Calculated results with some random noise added

With approximate HSE06 hybrid DFT, we obtain for a vacancy–Ti defect pair (Va_Zr–Ti_Zr) in monoclinic ZrO2 (remark: the host may rearrange around Ti_Zr–v_Zr(0); the host may rearrange around Ti_Zr–v_Zr(-2); Ti_Zr–v_Zr can rearrange into a lower defect) a (2-/0) defect level above the top of the valence band of 2.35 eV.
With approximate HSE06 hybrid DFT, we obtain for a vacancy–N defect pair (Va_Se–N_Se) in 2H-WSe2 an acceptor ionization energy (-/0) of 1.33 eV.
Calculations on a S–C defect pair (S_O–C_O) in α-quartz SiO2 in P3221 with approximate HSE06 hybrid DFT (remark: C_O–S_O(+3) may not be converged; the host may rearrange around C_O–S_O(+2)) yield a (2+/3+) defect level above the top of the valence band of 0.3 eV.
Calculations on Cl on C's site next to Ga on Si's site in 4H-SiC in P63mc with approximate HSE06 hybrid DFT yield a (0/+) defect level above the top of the valence band of 2.39 eV.
With approximate HSE06 hybrid DFT, we obtain for a H–Mg defect pair (H_i–Mg_Ti) in rutile (TiO2) (remark: sensitive to the host's soft mode; the host may rearrange around Mg_Ti–H_i(+1)) a (-/+) defect level above the top of the valence band of 0.78 eV.
With approximate HSE06 hybrid DFT, we obtain for a Li–Ca defect pair (Li_Ga–Ca_Ga) in beta-Ga2O3 in C2/m an acceptor ionization energy (-/0) of 1.48 eV.
Calculations on a vacancy–Y defect pair (Va_Al–Y_Al) in wurtzite AlN with approximate HSE06 hybrid DFT (remark: Y_Al–v_Al can rearrange into a lower defect) yield a (2-/-) defect level above the top of the valence band of 2.23 eV.